These calculated values have been blurred a little, so none is exact.

Going by approximate r2SCAN (VASP, relaxed, k points: 4, spin orbit: False), the E_seg relative to the bulk for Sb for Si in plane 2 (site 4, with 1 Co and 4 Si as neighbours) at a contact of amorphous Co0.50Si0.50 on Si, sample 2 should be -0.9 eV.
[approximate HSE06 with spin–orbit coupling] The E_seg relative to the bulk for a-Mo0.33Si0.67/Si (contact sample 2, dopant: In_Si, plane 2, site 4, NN: 4 Si) is about -1.17 eV.
Question: For In replacing Ge in layer 3 at an amorphous Ti0.33(Si,Ge)0.67 contact to Si0.5Ge0.5 (sample 4, site 4, nearest neighbours: 1 Ti, 1 Ge, 3 Si), what is the E_seg relative to the bulk in approximate r2SCAN (VASP, relaxed, spin orbit: False)? Answer: -0.66 eV.
Entry for a-Ni0.50Si0.50/Si (contact sample 3, dopant: B_Si, plane 2, site 2, NN: 4 Si): approximate r2SCAN (VASP, relaxed, k points: 4) E_seg relative to the bulk = about 0.09 eV.
The approximate HSE06 with spin–orbit coupling (Ansatz) prediction for the E_seg relative to the bulk of a-Ti0.50Si0.50/Si (contact sample 23, dopant: B_Si, plane 3, site 1, NN: 4 Si) is about -0.90 eV.
We consider a-Ti0.50Si0.50/Si (contact sample 14, dopant: P_Si, plane 4, site 4, NN: 4 Si), for which the approximate HSE06 with spin–orbit coupling E_seg relative to the bulk is about -0.54 eV.
Result for B for Ge in plane 1 (site 6, with 1 Ti, 1 Ge and 2 Si as neighbours) at a contact of amorphous Ti0.50(Si,Ge)0.50 on Si0.5Ge0.5, wide sample 6, approximate r2SCAN (Ansatz, on VASP's structure, k points: 3) level, E_seg relative to the bulk: 0.27 eV.
Property: E_seg relative to the bulk; system: the phosphorus interstitial at site 1 (4 Ti, 2 Ge and 1 Si neighbours) in an amorphous Ti0.62(Si,Ge)0.38 contact layer on Si0.5Ge0.5 (sample 4); approximate r2SCAN (VASP, relaxed) value: about -1.05 eV.
With the approximate r2SCAN (VASP, relaxed, k points: 3) functional, the E_seg relative to the bulk for aluminum substituted for silicon at site 5 (next to 2 Ti and 3 Si) in atomic layer 1 of wide sample 9 of an amorphous Ti0.50Si0.50 contact on silicon works out to about -1.29 eV.
In the approximate HSE06 with spin–orbit coupling description of a-Ti0.50Si0.50/Si (contact sample 13, dopant: B_Si, plane 3, site 1, NN: 4 Si), the E_seg relative to the bulk is about -0.82 eV.
Note on substitutional P on Si site 4 (1 Ti and 4 Si neighbors) in layer 2 of the a-Ti0.33Si0.67/Si interface (sample 2): E_seg relative to the bulk with approximate r2SCAN (VASP, relaxed, cells: 2) is -0.48 eV.
With exchange and correlation described by approximate HSE06 (VASP, unrelaxed, spin orbit: False), the E_seg relative to the bulk for In_Ge at film site 11 of the a-Ti0.50(Si,Ge)0.50/Si0.5Ge0.5 contact (wide sample 4, neighbors: 4 Ti, 2 Ge, 1 Si) is about -0.9 eV.
Turning to B for Si in plane 2 (site 1, with 4 Si as neighbours) at a contact of amorphous Ti0.50Si0.50 on Si, sample 23, the approximate r2SCAN (Ansatz, on VASP's structure) E_seg relative to the bulk amounts to -0.41 eV.
Checked the approximate r2SCAN (VASP, relaxed) E_seg relative to the bulk for the boron dopant replacing silicon at site 1 of plane 1, next to 1 Ti, 1 Ge and 3 Si atoms, at the interface between Si0.5Ge0.5 and amorphous Ti0.50(Si,Ge)0.50 (sample 1) and got -0.15 eV.
In the case of Se for Si in plane 4 (site 1, with 1 Ge and 3 Si as neighbours) at a contact of amorphous Ti0.33(Si,Ge)0.67 on Si0.5Ge0.5, sample 4, the E_seg relative to the bulk from approximate r2SCAN (VASP, unrelaxed, k points: 4) is -0.7 eV.
The entry for a-Mo0.33Si0.67/Si (contact sample 2, dopant: As_Si, plane 2, site 4, NN: 4 Si) records the approximate r2SCAN (VASP, relaxed) E_seg relative to the bulk as -0.8 eV.
The value we adopt for the approximate HSE06 (VASP, unrelaxed) E_seg relative to the bulk of the aluminum dopant replacing silicon at site 3 of atomic plane 5 (coordinated by 4 Si) at the interface between silicon and amorphous Ti0.50Si0.50, wide sample 3 is -0.92 eV.
For a system consisting of a-Ti0.50Si0.50/Si (contact sample 21, dopant: B_Si, plane 3, site 1, NN: 4 Si), the approximate r2SCAN (VASP, relaxed) E_seg relative to the bulk is about -0.4 eV.
